Output of a DFT surrogate for materials that may not exist:

monolayer ZrNCl on Ir(100) by ML-r2SCAN+rVV10 → ideal work of separation (unrelaxed) 0.42 J/m²
Cu3Au(111)/single-layer SnS2 contact by ML-r2SCAN+rVV10 → ideal work of separation (unrelaxed) 1.33 J/m²
NbS2/single-layer GeS contact by ML-r2SCAN+rVV10 → ideal work of separation (unrelaxed) 0.40 J/m²
Ag(111)/single-layer h-BN contact by ML-r2SCAN+rVV10 → ideal work of separation (unrelaxed) 0.41 J/m²
ZrTe2/single-layer MoTe2 contact by ML-r2SCAN+rVV10 → ideal work of separation (unrelaxed) 0.27 J/m²
Nb2CS2/single-layer WSSe (S side down) contact by ML-r2SCAN+rVV10 → ideal work of separation (unrelaxed) 0.34 J/m²
Pt(111)/single-layer HfSe2 contact by ML-r2SCAN+rVV10 → ideal work of separation (unrelaxed) 1.07 J/m²
Tl(10-10)/single-layer MoTe2 contact by ML-r2SCAN+rVV10 → ideal work of separation (unrelaxed) 0.43 J/m²
monolayer α-In2Se3 (octahedral In down) on TiN(100) by ML-r2SCAN+rVV10 → ideal work of separation (unrelaxed) 1.04 J/m²
Sb(01-12)/single-layer WSi2N4 contact by ML-r2SCAN+rVV10 → ideal work of separation (unrelaxed) 0.32 J/m²
TiN(100)/single-layer HfSe2 contact by ML-r2SCAN+rVV10 → ideal work of separation (unrelaxed) 0.90 J/m²
Pd(111)/single-layer arsenene contact by ML-r2SCAN+rVV10 → ideal work of separation (unrelaxed) 2.00 J/m²
monolayer ZrS3 on Ag(100) by ML-r2SCAN+rVV10 → ideal work of separation (unrelaxed) 0.77 J/m²
monolayer MoSSe (S side down) on Hf(0001) by ML-r2SCAN+rVV10 → ideal work of separation (unrelaxed) 3.27 J/m²
monolayer ZrNCl on TaSe2 by ML-r2SCAN+rVV10 → ideal work of separation (unrelaxed) 0.23 J/m²
Pb(111)/single-layer GeS contact by ML-r2SCAN+rVV10 → ideal work of separation (unrelaxed) 0.45 J/m²